A fitted model's guesses.

With ML-DFT (r2SCAN), we obtain for NbRh₆Mn₅ (Cmmm, #65) a predicted band gap of 0.0 eV.
With ML-DFT (r2SCAN), we obtain for a stack with a mixed oxide of silver (75%) and uranium (25%) between amorphous SiO₂ and amorphous HfO₂ (remark: a learned potential made the glass; this method failed a lab check; the HfO2 is largely crystalline) a threshold shift of -0.71 V.
With ML-r²SCAN+rVV10, we obtain for a-(ZnO)₀.₈₂(GeO₂)₀.₁₈ (remark: a learned potential made the glass) a formation energy of -1.6 eV/atom.
With ML-HSE06+SOC, we obtain for In₀.₀₆₂₅Ga₀.₉₃₇₅As₀.₆₈₇₅P₀.₃₁₂₅/In₀.₂₅Al₀.₅₆₂₅Ga₀.₁₈₇₅As grown on GaAs(001) (remark: this method failed a lab check) a hole barrier from the first layer into the second of 0.1 eV.
Calculations on a dilute Rh impurity in body-centered tetragonal In with ML-DFT (r2SCAN) yield a heat of solution from its element of -0.1 eV.
Calculations on Mn on Zn's site in Zn4As2Se (I-42d) with an ML model of the study of a defect (r²SCAN+rVV10, against HSE06's band edges, with one trapped carrier's self-interaction removed) (remark: further charges may be stable) yield a defect's formation energy in mid-gap, under the growth that favours it of 0.2 eV.
With ML-DFT (r2SCAN), we obtain for the Zr–Cu antisite pair in YZr₂Cu (P4mm, #99) (charge: 0) an energy to exchange two nearby atoms of 1.4 eV.
With ML-r²SCAN+rVV10, we obtain for Cmc21 Bi2SiO5(110) on R-3m Sb2Te3(0001) (remark: this method failed a lab check) a work of separation of 0.3 J/m².
With ML-HSE06+SOC, we obtain for GaAs0.0625Sb0.9375/Al0.875Ga0.125Sb on GaSb(110) (remark: this method failed a lab check) a hole barrier from the first layer into the second of 0.3 eV.
With ML-DFT (r2SCAN), we obtain for Ru in the Ti matrix (T = 850 K) a free energy of segregation to grain boundaries of -0.5 eV.
With ML-r²SCAN+rVV10, we obtain for amorphous 60.1SiO₂·23.8K₂O·11.9P₂O₅·4.2Li₂O (remark: a learned potential made the glass) a Young's modulus of 34 GPa.
Calculations on amorphous Te62Si26Ti12 oxide with ML-r²SCAN with HSE06's shift (remark: a learned potential made the glass; this method failed a lab check) yield a predicted Tauc gap of 3.7 eV.
Calculations on Si(001) with a PdSb overlayer, with segregated Au with ML-DFT (r2SCAN) yield an interface energy of 0.6 J/m².
Calculations on amorphous 61.5HfO₂·34.4SiO₂·4.2Ta₂O₅ with ML-r²SCAN+rVV10 (remark: a learned potential made the glass) yield a Young's modulus of 106 GPa.
Calculations on Mg3Sm4O9 (Cmm2) with ML-hybrid DFT (HSE06) (remark: 4f levels left out) yield a predicted band gap of 4.9 eV.
With ML-r²SCAN with hybrid band edges, we obtain for amorphous Ta0.9Er0.1O2.4 on Si (remark: a learned potential made the glass; this method failed a lab check; 4f levels left out) an electron barrier of 0.7 eV.
With ML-r²SCAN+rVV10, we obtain for Ge2Se3S (I41/acd) a formation energy of -0.3 eV per atom.
With ML-r²SCAN+rVV10, we obtain for monolayer BiOCl on AuIn2(111) a unrelaxed work of separation of 0.3 J/m².
With ML-r²SCAN+rVV10, we obtain for a-Ca₁₇Al₁₃Se₇₀ (remark: a learned potential made the glass) a Young's modulus of 24 GPa.
With ML-r²SCAN+U+rVV10, we obtain for Ag₂Ca₃Br₈ (R-3m, #166) a hole mass of 3.2 m_e.
Calculations on a-Ta₁₉P₇Se₇₄ with ML-r²SCAN with HSE06's shift (remark: a learned potential made the glass; this method failed a lab check) yield a predicted Tauc gap of 1.6 eV.
With ML-r²SCAN+rVV10, we obtain for C₁₅H₁₇BrN₂O₄ (P2₁, #4) a hole mass of 11 m_e.
Calculations on an orthorhombic YF₃(101)/cubic Ca₃BiN(110) heterostructure with ML-r²SCAN+rVV10 with HSE06 band edges yield a valence offset (film less substrate) of -7.2 eV.
Calculations on La₂LuTi₃In₃ (P4/mmm, #123) with ML-DFT (r2SCAN) yield a phonon-limited resistivity at 300 K of 118 μΩ cm.